- VSi2/AlN(0001) Schottky contact: ML-r²SCAN interfacial energy σ 2.71 J/m²
- C9H4Ag2V2O3 (C2/c): ML-r2SCAN+rVV10 electron effective mass m* 4.8 mₑ